* Sc3RuPt2Ge3 (scandium ruthenium platinum germanide) (space group #38), (010) surface plane: ML-r²SCAN surface energy γ 1.78 J/m2
* KLiO (potassium lithium oxide) (space group #20), (110) surface plane: ML-r2SCAN+rVV10 surface energy γ 0.50 J/m2
* HfMnFe3Zn intermetallic (space group #160), (10-11) surface plane: ML-r²SCAN surface energy γ 2.23 J/m2
* (40-41)-oriented Sn15YO12N13 surface (space group #146): ML-r²SCAN surface energy γ 1.35 J/m2
* (11-1)-oriented ZnGeO3 surface (space group #15): ML-r2SCAN+U+rVV10 surface energy γ 1.13 J/m2
* ScTi5In6 intermetallic (space group #71), (001) surface plane: ML-r²SCAN surface energy γ 1.26 J/m2
* PdVMoAl intermetallic (space group #47), (101) surface plane: ML-r²SCAN surface energy γ 2.37 J/m2
* NaMg4Ag3Sb4 (sodium magnesium silver antimonide) (space group #215), (110) surface plane: ML-r2SCAN+rVV10 surface energy γ 0.66 J/m2